Provenance: each value below was estimated by a machine-learned model emulating the named method, and none was calculated or measured. Some random noise has been added.

What does surrogate HSE06 give for the trap binding energy (last interstitial only, all species neutral, positive if trapped) of Si containing F at an interstitial site attached to the vacancy-centred Sn4V cluster? 1.40 eV.
The surrogate r2SCAN+rVV10 data give the relaxed adhesion energy (work per area to split the interface, minimized over which surface keeps the impurity) for Pt3Sn(111) on V-ended VB2(0001) (aluminium diboride structure) with N at 3.0 atoms per nm² where the two meet (remark: this method has passed no lab check, and failed one on pairs that react) as 3.1 J/m².
Note that the surrogate r2SCAN+rVV10 separation energy per unit area (after relaxation, impurity kept on the side that minimizes the energy) for a layer of Sn(100) on a substrate of rock salt-type TaC(001) with 1.2e15 Si atoms per square centimetre sandwiched between them (remark: this method has passed no lab check, and failed one on pairs that react) is 1.14 J/m².
Entry for the Au(111)/rutile-type RuO2(110) boundary decorated with 5.1e14 H atoms per square centimetre (remark: not checked against measurements): surrogate r2SCAN relaxed interfacial work of separation = 0.39 J/m2.
The short answer is that the surrogate HSE06 interstitial trapping energy for the W_i defect trapped by the B2V cluster in Si (Fd-3m) (remark: all defects neutral) is 4.04 eV.
The table lists the surrogate r2SCAN+rVV10 relaxed work of separation (impurity left on the energetically preferred surface) for the Pb(001)/TaN-ended TaN(11-21) (ε-TaN structure) junction incorporating F at an areal density of 7.6 nm^-2 (remark: this method has passed no lab check, and failed one on pairs that react) as 0.5 J/m2.
Turning to a complex of substitutional Pt on the Si site and the Cr_i defect at nearest-neighbour separation in SiGe, the surrogate HSE06 binding energy (energy released when two neutral defects form a neutral pair) amounts to 1.3 eV.
